formula & symmetry & method & states at the Fermi level [per eV per atom] \\
\hline
Ga$_8$S (gallium sulfide) & I4/mmm & ML-DFT-r2SCAN & 0.360 \\
BaGe11Al & C2/m & ML-DFT-r2SCAN & 0.153 \\
NiAu2Ir8 & C2/m & ML-DFT-r2SCAN & 0.90 \\
YSi$_2$Ru$_2$ & I4/mmm & ML-DFT-r2SCAN & 0.407 \\
VNi$_4$AsRh & C2/m & ML-DFT-r2SCAN & 0.75 \\
PtAu intermetallic & R-3m & ML-DFT-r2SCAN & 0.597 \\
La$_2$TiAu$_3$Zn$_4$ intermetallic & P-4m2 & ML-DFT-r2SCAN & 0.669 \\
SrNiGe (strontium nickel germanide) & P2$_1$3 & ML-DFT-r2SCAN & 0.218 \\
Ca$_2$AgGa$_3$ intermetallic & P4$_2$/mmc & ML-DFT-r2SCAN & 0.389 \\
Ca2IrSi & R3m & ML-DFT-r2SCAN & 0.75 \\
Hf$_2$VCo$_9$ intermetallic & P4/mmm & ML-DFT-r2SCAN & 0.74 \\
Nb18Ga4NiPt & P4/mmm & ML-DFT-r2SCAN & 1.13 \\